Calculated results with some random noise added

monoclinic hafnium zirconate (#7), scandium replacing hafnium complexed with yttrium replacing zirconium, chemically ordered alloy; approximate HSE06; transition level above valence band (0/-2): 1.46 eV
aluminium nitride, beryllium replacing aluminum complexed with an aluminum vacancy defect; approximate HSE06 (remark: Be_Al–v_Al can rearrange into a lower defect); transition level above valence band (0/-1): 1.54 eV
gallium mononitride, carbon replacing nitrogen; approximate HSE06; transition level above valence band (+1/0): 0.07 eV
monoclinic hafnium(IV) oxide, titanium replacing hafnium complexed with interstitial nitrogen; approximate HSE06 (remark: Ti_Hf–N_i can rearrange into a lower defect); transition level above valence band (+3/+2): 1.1 eV
4H-carborundum (#186), vanadium replacing silicon complexed with a silicon vacancy defect; approximate HSE06 (remark: vanadium_Si–v_Si(+1) can rearrange into a lower defect; vanadium_Si–v_Si(0) can rearrange into a lower defect; vanadium_Si–v_Si can rearrange into a lower defect); transition level above valence band (+1/0): 0.52 eV